Surrogate-model predictions

estimated HSE06 gives a single N interstitial immediately neighbouring an extra N atom between lattice sites in monoclinic HfO2 a binding energy (positive if they attract) (N_i(0) + N_i(0) → N_i–N_i(0)) of 1.87 eV. estimated r2SCAN gives Nb on Si moving with a neighbouring V_Si carrying total charge +4 in SiC (F-43m) (3C) a migration barrier of 5.17 eV. surrogate HSE06 gives As_int with charge +1 in TiO2 (P42/mnm) (rutile) a long-range migration barrier of 0.75 eV. ML-estimated HSE06 predicts that Cd substituting for Ga next to a La atom occupying a Ga site in wurtzite GaN (P63mc) has a binding energy (positive if they attract) (Cd_Ga(0) + La_Ga(0) → Cd_Ga–La_Ga(0)) of 0.33 eV.